Predictions of a model fitted to DFT for known or invented materials:

Compound	Symmetry	Case	Method	Remark	Result
orthorhombic MgGeN$_2$(010) covered by monoclinic CaAl$_4$O$_7$(100)	-	-	ML-r2SCAN+rVV10 with HSE06 band edges	-	valence-band edge of the film above that of the substrate -1.21 eV
Ag(111)/Mg$_2$SiO$_4$(100)	-	-	ML-r2SCAN+rVV10	this method failed a lab check	work of separation W$_{sep}$ 0.77 J m⁻²
Zn$_{0.125}$Cd$_{0.875}$S$_{0.1875}$Se$_{0.8125}$/CdS$_{0.25}$Se$_{0.625}$Te$_{0.125}$ heterojunction on InP(001)	-	-	ML-HSE06 with spin–orbit coupling	this method failed a lab check	conduction-band edge of the second layer above that of the first layer -0.03 eV
Cs$_4$Ga$_8$IrPt$_3$	P3m1	(01-13) surface	ML-RPBE	-	ΔE_Cl (RPBE) -1.77 eV
Co(0001)/ZnAl$_2$O$_4$(001)	-	-	ML-r2SCAN+rVV10	this method failed a lab check	work of separation W$_{sep}$ 1.07 J m⁻²
amorphous Si/Hf-doped In$_2$O$_3$ (12 cation % Si and 5 cation % Hf)	-	-	ML-r2SCAN+rVV10	a learned potential made the glass	ΔE$_f$ -2.06 eV/atom
Mn$_9$Nb$_6$As$_4$S$_{19}$	Pmma	(221) surface	ML-r2SCAN	-	work function φ 4.84 eV
PtGeTe	Pca2$_1$	H at an interstitial site	ML-r2SCAN with HSE06 band edges	further charges may be stable	charge-state transition level (+/0) referenced to the VBM 0.39 eV
MnCr$_3$In$_2$Fe$_3$	P3	-	ML-r2SCAN	-	ħω_p 2.29 eV
potassium difluorophosphate (KPO$_2$F$_2$)	Pnma	-	ML-r2SCAN	-	bulk modulus 16.9 GPa
a-Ti-B-O (cation ratio Ti:B = 72:28)	-	-	ML-r2SCAN+rVV10	a learned potential made the glass	Young's modulus 100 GPa
Fm-3m ScSe(100) on I4/mmm WSi2(001)	-	-	ML-r2SCAN+rVV10	this method failed a lab check	work of separation W$_{sep}$ 1.88 J m⁻²
amorphous Y51Si32Ti17 oxynitride with 36% N	-	-	an ML model of a learned potential	-	mass density 4.38 g/cm3
MgCl2	P-3m1	(01-13) surface	ML-r2SCAN+rVV10	-	surface energy γ 0.31 J m⁻²
CaMg$_2$F$_6$	P4/mmm	-	ML-r2SCAN	-	bulk modulus 91 GPa
Mg$_{35}$Se	Cm	-	ML-r2SCAN	-	electron-phonon resistivity at 300 K 15.1 uOhm cm
Hf4RhAu	Cmc21	-	ML-r2SCAN	-	predicted VBM–CBM gap 0.00 eV
triclinic nickel(II) metavanadate	-	(010) surface, from the bulk band edges	ML-HSE06	-	ionisation energy 8.64 eV
K$_2$NaGaF$_6$	Fm-3m	-	ML-r2SCAN	-	effective mass of a hole (m*$_h$) 6.7 m₀
tetragonal Ca$_4$Sb$_2$O(001) covered by cubic OsSi(100)	-	-	ML-r2SCAN+rVV10 with HSE06 band edges	-	valence-band edge of the film above that of the substrate 0.30 eV
Er$_9$Lu$_6$WCl$_3$O$_{24}$	P1	-	ML-r2SCAN	-	conduction-band effective mass 13.0 m₀
Ca2Ti3O8	R32	(11-20) surface, from the bulk band edges	ML-HSE06	-	ionisation energy 7.49 eV
LuScCdSe$_4$	P-1	(100) surface	ML-r2SCAN+rVV10	-	ionisation energy 6.01 eV
Li$_2$Be$_7$CoIrPd	P312	-	ML-r2SCAN	-	bulk modulus 130 GPa
Pm-3m NiAl(110) on F-43m GaP(111)B, fit 2	-	-	ML-r2SCAN+rVV10	this method failed a lab check	work of separation W$_{sep}$ 1.91 J m⁻²
ZrNi$_2$In$_5$	I4/mmm	(114) surface	ML-r2SCAN	-	work function φ 4.31 eV
amorphous Si70Hf24B3Mg3 oxide	-	-	ML-r2SCAN	a learned potential made the glass	static dielectric constant 6.01
KCeMnWO$_6$	R3m	-	ML-r2SCAN+U	-	conduction-band effective mass 6.0 m₀
RuSi$_{31}$	Cm	Ga at the Si position, at the allowed chemical potentials that minimize its formation energy	ML-r2SCAN with HSE06 band edges	further charges may be stable	defect formation energy at mid-gap 0.36 eV
Rb$_6$Na$_6$La$_4$Ti$_9$O$_{30}$	P3m1	-	ML-r2SCAN	without LO-TO splitting	highest optical phonon frequency at Γ 842 1/cm
C15H11NO4S	P-1	-	ML-HSE06	-	clamped-ion dielectric permittivity ε(∞) 3.04
MnCa$_3$O$_4$	Cmmm	O self-interstitial, at the allowed chemical potentials that minimize its formation energy	ML-r2SCAN with HSE06 band edges	further charges may be stable	defect formation energy at mid-gap 1.74 eV